Estimated by a model fitted to DFT

cubic Cu₃Au (100) deposited on hexagonal Nb₂AlC (0001) by estimated r²SCAN+rVV10 => work of separation 4.62 J/m²
Pm-3m VRh3(100) on Fm-3m Rh2P(110) by estimated r²SCAN+rVV10 => work of separation 4.62 J/m²
Ti(0001) on LiTaO3(11−20) (lithium niobate structure) by estimated r²SCAN+rVV10 (remark: this method failed a lab check: a work of adhesion's change between two substrates) => work of separation 3.06 J/m²
tetragonal MnPd (101) deposited on hexagonal Zr₅Al₃C (101̄1) by estimated r²SCAN+rVV10 => work of separation 3.22 J/m²
Ba (110)/TiAl-terminated Ti₃AlC (111) by estimated r²SCAN+rVV10 (remark: this method has passed no lab check, and failed one on pairs that react) => work of separation 1.67 J/m²
orthorhombic MgGeN₂ (100) deposited on rhombohedral RbLaO₂ (0001) by estimated r²SCAN+rVV10 => work of separation 0.35 J/m²
cubic MgPd (110) deposited on orthorhombic CuTe (001) by estimated r²SCAN+rVV10 => work of separation 0.98 J/m²
P63/mmc Ti2AlN(0001) on P42/n Nb3Si(100) by estimated r²SCAN+rVV10 => work of separation 4.2 J/m²
cubic TmMg (100) deposited on monoclinic MgGeO₃ (110) by estimated r²SCAN+rVV10 (remark: this method failed a lab check: work of separation) => work of separation 2.14 J/m²
tetragonal NbPd₃ (101) deposited on trigonal SrZn₂P₂ (0001) by estimated r²SCAN+rVV10 (remark: this method failed a lab check: work of separation) => work of separation 3.01 J/m²
cubic NbO (100) deposited on hexagonal Zr (101̄0) by estimated r²SCAN+rVV10 => work of separation 3.4 J/m²
monoclinic NbAs₂ (201̄) deposited on anti-ThCr2Si2-type Gd₂BiO₂ (001) by estimated r²SCAN+rVV10 => work of separation 2.68 J/m²